Approximate values: calculated results with some random noise added.

Our approximate HSE06 estimate of the binding energy (energy released on pairing) for neutral pair from neutral constituents for the Ti–Si complex (Ti_Hf–Si_Hf) in tetragonal hafnium orthosilicate (HfSiO4) (#141) is -0.2 eV.
Entry for the vacancy–W complex (Va_Ga–W_In) in monoclinic IGZO (InGaZnO4) (#10, ordered alloy structure) (remark: W_In–v_Ga can rearrange into a lower defect): approximate HSE06 ε(+2/+1) − Ev = 0.6 eV.
Using approximate PBE0, we find that the ε(+2/+1) − Ev for the Nb–F complex (Nb_Hf–F_O) in monoclinic hafnium dioxide is 4.0 eV.
The approximate HSE06 energy barrier for three-dimensional migration for interstitial Sn (Sn_i) diffusion in ordered zinc blende SiGe (q=+2) (remark: In r2SCAN, at the highest saddle, a mostly empty level lies below the host's valence edge, so the defect may not quite hold this charge there; At the highest saddle the closed shell isn't the lowest electronic state) is 2.05 eV.
When interstitial Mo (Mo_i) diffusion in rutile germanium oxide (q=+2, unpaired electrons: 2) is treated with approximate r2SCAN, the upper bound on the 3D migration barrier is 2.65 eV.
